Surrogate-model predictions

At the ML-estimated r2SCAN+rVV10 level, an AgMg (110)/berlinite-structured AlPO₄ (10−12) stack (remark: this method failed a lab check: a work of adhesion's change between two substrates) shows a W_sep of 0.8 J/m2.
At the ML-estimated r2SCAN+rVV10 level, I41/amd WB(001) on P63/mmc Ru(10-10) shows a W_sep of 5.2 J/m2.